Machine-learning estimates, not calculations

Formula & Functional & Remark & Work per unit area to separate the interface into two free surfaces [J/m²] \\
\hline
Pnnm NiSb$_2$(010) on top of Pm$\bar{3}$m Sc$_3$InN(100) & surrogate r2SCAN+rVV10 & - & 1.9 \\
P6$_3$/m Ti$_3$Se$_4$(10$\bar{1}$0) on top of I4/mmm Ba$_2$HfS$_4$(001) & surrogate r2SCAN+rVV10 & this method failed a lab check: work of separation & 1.1 \\
Fd$\bar{3}$m HfW$_2$(110) on top of Im$\bar{3}$m Ra(110) & surrogate r2SCAN+rVV10 & - & 2 \\
Im$\bar{3}$m W(110) on top of P6$_3$mc CdBr$_2$(0001) [4H polytype] & surrogate r2SCAN+rVV10 & this method failed a lab check: work of separation & 0.3 \\